Task: estimate the ML-r2SCAN+rVV10 result for the (111) surface of Cs2PtI6 (Fm-3m) (from the bulk band edges).
Answer: ionization potential 5.7 eV

Task: estimate the ML-DFT-r2SCAN result for the (12-2) surface of C12H13N3O4S (P-1) (from the bulk band edges).
Answer: ionization potential 5.7 eV

Task: estimate the ML-r2SCAN+rVV10 result for the (110) face of strontium selenide (SrSe) (No. 225) (from the bulk band edges).
Answer: ionization potential 4.8 eV

Task: estimate the ML-DFT-r2SCAN result for the (001) surface of BaSeO4 (I41/a) (from the bulk band edges).
Answer: ionization potential 7.4 eV

Q: What does ML-DFT-r2SCAN give for the (0001) Ba₅Ta₄O₁₅ surface (No. 165) (from the bulk band edges)?
A: The ionization potential is 5.2 eV.

Q: What does ML-DFT-HSE06 give for the (001) Cd₂TiO₄ surface (No. 14) (from the bulk band edges)?
A: The ionization potential is 7.2 eV.

Task: estimate the ML-DFT-HSE06 result for the (001) Ca₂TiSe₄ surface (No. 139) (from the bulk band edges).
Answer: ionization potential 5.3 eV

Q: What does ML-DFT-HSE06 give for the (110) Ag₃Mn₂F₁₄ surface (No. 2) (from the bulk band edges)?
A: The ionization potential is 9.6 eV.

Task: estimate the ML-DFT-r2SCAN result for the (100) NbSc₂IrO₈ surface (No. 65) (from the bulk band edges).
Answer: ionization potential 6.3 eV

Task: estimate the ML-DFT-HSE06 result for the (101) KSi₃P₂ surface (No. 12) (from the bulk band edges).
Answer: ionization potential 4.2 eV

Q: What does ML-DFT-HSE06 give for the (101̄2) LiSrScF₆ surface (No. 163) (from the bulk band edges)?
A: The ionization potential is 10.7 eV.

Task: estimate the ML-DFT-HSE06 result for the (100) Ga(OH)₂Cl surface (No. 11) (from the bulk band edges).
Answer: ionization potential 8.7 eV

Q: What does ML-r2SCAN+rVV10 give for the (010) CoC₄N₂H₄O₂ surface (No. 65) (from the bulk band edges)?
A: The ionization potential is 5.0 eV.

Q: What does ML-DFT-r2SCAN give for the (010) face of Li₃SiO₃(NH₂) (No. 2) (from the bulk band edges)?
A: The ionization potential is 5.4 eV.

Task: estimate the ML-DFT-r2SCAN result for the (001) surface of YAg3PdO4 (C2/m) (from the bulk band edges).
Answer: ionization potential 4.8 eV

Q: What does ML-DFT-HSE06 give for the (001) Y₄Sc₂Se₆O₃ surface (No. 4) (from the bulk band edges)?
A: The ionization potential is 6.4 eV.

Task: estimate the ML-DFT-HSE06 result for the (110) SrPr₂Sc₂O₇ surface (No. 139) (from the bulk band edges) (remark: 4f levels left out).
Answer: ionization potential 6.3 eV

Q: What does ML-DFT-HSE06 give for the (010) Mg₂CdTe₃ surface (No. 9) (from the bulk band edges)?
A: The ionization potential is 6.2 eV.

Q: What does ML-DFT-r2SCAN give for the (101̄0) Pb₆SiO₈ surface (No. 186) (from the bulk band edges)?
A: The ionization potential is 5.4 eV.

Q: What does ML-r2SCAN+rVV10 give for the (202̄1) Ba₂Sc₂Se₅ surface (No. 164) (from the bulk band edges)?
A: The ionization potential is 4.6 eV.

Q: What does ML-DFT-r2SCAN give for the (101) SrMn₂As₂ surface (No. 139) (from the bulk band edges)?
A: The ionization potential is 4.4 eV.

Task: estimate the ML-DFT-r2SCAN result for the (111̄) face of magnesium tungstate (MgWO₄) (No. 13) (from the bulk band edges).
Answer: ionization potential 8.1 eV

Q: What does ML-DFT-r2SCAN give for the (010) Ba₆ScTi₂F₂₄ surface (No. 1) (from the bulk band edges)?
A: The ionization potential is 8.1 eV.

Q: What does ML-DFT-r2SCAN give for the (111) Nb₂Al₃SbO₁₂ surface (No. 113) (from the bulk band edges)?
A: The ionization potential is 7.5 eV.

Q: What does ML-DFT-HSE06 give for the (0001) surface of Sr14P8Ge3 (R-3) (from the bulk band edges)?
A: The ionization potential is 2.7 eV.

Q: What does ML-DFT-HSE06 give for the (100) Ba₂La₂TiB₂S₄O₆ surface (No. 62) (from the bulk band edges)?
A: The ionization potential is 5.6 eV.

Task: estimate the ML-DFT-r2SCAN result for the (010) surface of SrVN2 (P2/c) (from the bulk band edges).
Answer: ionization potential 2.4 eV

Task: estimate the ML-DFT-HSE06 result for the (100) face of niobium dioxide (NbO₂) (No. 88) (from the bulk band edges).
Answer: ionization potential 5.0 eV

Q: What does ML-DFT-r2SCAN give for the (01-13) surface of MnInGaAlO6 (P3m1) (from the bulk band edges)?
A: The ionization potential is 5.6 eV.

Q: What does ML-DFT-r2SCAN give for the (011̄2) face of silver bismuth sulfide (AgBiS₂) (No. 166) (from the bulk band edges)?
A: The ionization potential is 5.0 eV.

Task: estimate the ML-DFT-r2SCAN result for the (111̄) Ca₂ZnSi₂O₇ surface (No. 15) (from the bulk band edges).
Answer: ionization potential 6.7 eV

Q: What does ML-r2SCAN+rVV10 give for the (100) C₃H₅CuN₄S surface (No. 14) (from the bulk band edges)?
A: The ionization potential is 4.3 eV.